Q: What does ML-HSE06 hybrid DFT give for ordered Na0.5Li0.5InF4 in R-3, rhombohedral?
A: The predicted band gap is 6.7 eV.